Neural-network predictions for materials that may not exist (not simulated directly).

ML-r2SCAN meta-GGA gives intermetallic La$_2$In$_7$Al (P$\bar{4}$m2) a stiffness coefficient c$_{44}$ of 14.8 GPa. ML-r2SCAN meta-GGA gives FeAs2Se4 (Pnma) a stiffness coefficient c$_{44}$ of 16.1 GPa. ML-r2SCAN meta-GGA predicts that intermetallic Ba$_2$Al$_2$Ga (C2/m) has a stiffness coefficient c$_{44}$ of 22.3 GPa. ML-r2SCAN meta-GGA predicts that tantalum tungsten nitride (Ta$_7$WN$_8$) (Fm$\bar{3}$m) has a stiffness coefficient c$_{44}$ of 120.1 GPa.